Approximate values: calculated results with some random noise added.

For the zinc–carbon complex (Zn_Al–C_N) in 2H-aluminum nitride, the approximate HSE06 binding energy (positive if they attract) (Fermi level at the conduction band's bottom) is -0.68 eV.
Note that the approximate HSE06 segregation energy (from the interior of Si) for Zn_Ge or Zn_Si at the Si0.75Ge0.25/Si(001) interface (1.69×10¹⁴ per cm²) (remark: the alloy is an ordered stand-in) is about -0.36 eV.
Using approximate HSE06, we find that the migration barrier (in all three dimensions) for Na_i diffusion in diamond-cubic germanium (q=+1) is 1.03 eV.
In the case of Al on Ga's site next to C on N's site in wurtzite GaN (P63mc), the transition level above valence band (0/-1) from approximate r2SCAN is 0.2 eV.
As for the zirconium–magnesium complex (Zr_Hf–Mg_Hf) in ferroelectric orthorhombic hafnium oxide (remark: the host may rearrange around Mg_Hf(0)), the binding energy (positive if they attract) (between neutral defects) with approximate HSE06 comes out at about 0.66 eV.
In approximate HSE06 (VASP, unrelaxed, spin orbit: False), the segregation energy from the bulk associated with Si0.5Ge0.5 contacted by amorphous Ti0.50(Si,Ge)0.50 (sample 10) with In in place of Ge at site 3 of plane 3 (neighboring atoms: 2 Ge, 2 Si) is about -0.61 eV.
Here the valence offset (film less substrate) for Pnma PrScO3(101) on Fm-3m RbH(100) (remark: 4f levels left out) is given by approximate r²SCAN+rVV10 with HSE06 band edges as -0.69 eV.
